Predictions of a model fitted to DFT for real and hypothetical materials (not calculations):

## triclinic DyTaCrMoSe₇ (space group P1̄)
ML-r2SCAN+rVV10 results
stiffness matrix element C12: 28 GPa

## monoclinic BaPTe₃ (space group P2₁/c)
ML-r2SCAN+rVV10 results
stiffness matrix element C12: 17 GPa

## tetragonal Zn₃TaCu₄ (space group I4/mmm)
ML-r²SCAN results
stiffness matrix element C12: 75 GPa

## cubic NaSm₃F₁₀ (space group Fm3̄m)
ML-r²SCAN results
stiffness matrix element C12: 65 GPa

## tetragonal LaCoNiAs₂ (space group I4̄m2)
ML-r²SCAN results
stiffness matrix element C12: 49 GPa

## orthorhombic Zn₃TeSe₂ (space group Immm)
ML-r2SCAN+rVV10 results
stiffness matrix element C12: 38 GPa

## cubic ZnYCoMn (space group F4̄3m)
ML-r²SCAN results
stiffness matrix element C12: 58 GPa

## orthorhombic HoCoSi₂ (space group Cmcm)
ML-r²SCAN results
stiffness matrix element C12: 93 GPa

## Ca2Zn8Cu3Hg2Au2 (space group I-4m2)
ML-r²SCAN results
stiffness matrix element C12: 60 GPa

## hexagonal Ac₄MnOS₆ (space group P6₃mc)
ML-r2SCAN and HSE06 results
stiffness matrix element C12: 54 GPa

## monoclinic LiCa₃MgNi₉AsPd₂ (space group P2₁/m)
ML-r²SCAN results
stiffness matrix element C12: 73 GPa

## tetragonal Pt₅InSn (space group P4/mmm)
ML-r²SCAN results
stiffness matrix element C12: 171 GPa

## Zn3Cu2O7 (space group Cc)
ML-r2SCAN+U results
stiffness matrix element C12: 106 GPa

## tetragonal Er₅Ni₂In (space group I4/mcm)
ML-r²SCAN results
stiffness matrix element C12: 50 GPa

## LaSi3Cu2 (space group P4/mmm)
ML-r²SCAN results
stiffness matrix element C12: 66 GPa

## tetragonal GdCr₂Zn₂ (space group I4/mmm)
ML-r²SCAN results
stiffness matrix element C12: 54 GPa